Sc$_3$PdCu$_2$Al$_3$ (P$\bar{6}$2m, no. 189)
functional: ML-r2SCAN
unscreened Drude plasma energy: 4.09 eV

Y$_4$Sb$_2$AsSe (P2/m, no. 10)
functional: ML-r2SCAN
unscreened Drude plasma energy: 3.69 eV

Hf$_5$Co$_4$Cu (P$\bar{6}$, no. 174)
functional: ML-r2SCAN
unscreened Drude plasma energy: 2.70 eV

Ba$_2$ZnGa$_3$Ag$_4$ (P$\bar{4}$m2, no. 115)
functional: ML-r2SCAN
unscreened Drude plasma energy: 4.24 eV

Ni$_3$PdS$_8$ (C2/m, no. 12)
functional: ML-r2SCAN+rVV10
unscreened Drude plasma energy: 2.35 eV

Co$_2$AlSi$_2$ (P3m1, no. 156)
functional: ML-r2SCAN
unscreened Drude plasma energy: 4.48 eV

Tb$_2$AsO$_4$ (I4$_1$/amd, no. 141)
functional: ML-r2SCAN+U
unscreened Drude plasma energy: 3.21 eV

Th$_3$Ti$_2$AlV$_2$Pt$_4$ (I4/mmm, no. 139)
functional: ML-r2SCAN
unscreened Drude plasma energy: 2.69 eV

SrGe$_5$Si$_2$ (Immm, no. 71)
functional: ML-r2SCAN
unscreened Drude plasma energy: 3.99 eV

SnCu2Si (P4/mmm)
functional: ML-r2SCAN
unscreened Drude plasma energy: 8.13 eV

AlZnGa4Pd6Pt6 (C2/m)
functional: ML-r2SCAN
unscreened Drude plasma energy: 4.58 eV

LaCe2Se4 (Cmcm)
functional: ML-r2SCAN
unscreened Drude plasma energy: 1.42 eV

Ti5Zn2Sn3Ir4Pd3 (Pma2)
functional: ML-r2SCAN
unscreened Drude plasma energy: 1.98 eV

La$_3$Rh$_7$Pt$_2$ (R$\bar{3}$m, no. 166)
functional: ML-r2SCAN
unscreened Drude plasma energy: 3.23 eV

PdNiSb$_4$ (P2/m, no. 10)
functional: ML-r2SCAN
unscreened Drude plasma energy: 4.86 eV

LaAu$_2$Sn$_2$ (P2$_1$/m, no. 11)
functional: ML-r2SCAN
unscreened Drude plasma energy: 4.03 eV

ordered TiNiMgGa$_{0.5}$Al$_{0.5}$ (I4mm, no. 107)
functional: ML-r2SCAN
unscreened Drude plasma energy: 2.92 eV

Ti$_2$RuAl (P4/mmm, no. 123)
functional: ML-r2SCAN
unscreened Drude plasma energy: 3.41 eV

AuMgSn$_2$Te$_4$ (Pm, no. 6)
functional: ML-r2SCAN+rVV10
unscreened Drude plasma energy: 2.46 eV

Ta$_3$Fe (P4/mmm, no. 123)
functional: ML-r2SCAN
unscreened Drude plasma energy: 5.28 eV

Ga$_2$Ag$_3$Si$_3$ (Ibam, no. 72)
functional: ML-r2SCAN
unscreened Drude plasma energy: 4.82 eV

NiNa$_5$Al$_2$ (P4/mmm, no. 123)
functional: ML-r2SCAN
unscreened Drude plasma energy: 4.40 eV

Sc$_3$OS (Cmcm, no. 63)
functional: ML-r2SCAN
unscreened Drude plasma energy: 2.75 eV

ZnBi2Si3 (Cm)
functional: ML-r2SCAN
unscreened Drude plasma energy: 2.77 eV

BaRh$_4$Si$_6$ (I$\bar{4}$2m, no. 121)
functional: ML-r2SCAN
unscreened Drude plasma energy: 2.76 eV

Sr2Au4TeGe3 (P-4m2)
functional: ML-r2SCAN
unscreened Drude plasma energy: 4.16 eV

Ti$_2$Cu$_3$ (I4/mmm, no. 139)
functional: ML-r2SCAN
unscreened Drude plasma energy: 2.93 eV

LaScB4 (Immm)
functional: ML-r2SCAN
unscreened Drude plasma energy: 4.37 eV

Zr$_2$Re$_7$N$_{14}$ (Amm2, no. 38)
functional: ML-r2SCAN
unscreened Drude plasma energy: 1.59 eV

Mg$_3$Pd$_2$Rh (P$\bar{3}$m1, no. 164)
functional: ML-r2SCAN
unscreened Drude plasma energy: 5.18 eV

NiMg$_2$Ir$_6$ (P$\bar{3}$m1, no. 164)
functional: ML-r2SCAN
unscreened Drude plasma energy: 4.18 eV

Ca5SMg6 (Immm)
functional: ML-r2SCAN
unscreened Drude plasma energy: 4.20 eV